Formula	Method	Remark	Predicted gap without tail states [eV]
amorphous S-Te-Ge-As (39 at.% Te, 12 at.% Ge and 10 at.% As, balance S)	ML-DFT-HSE06	a learned potential made the glass	1.81
amorphous Ga19As14Te67	ML-r2SCAN+D3	a learned potential made the glass	1.00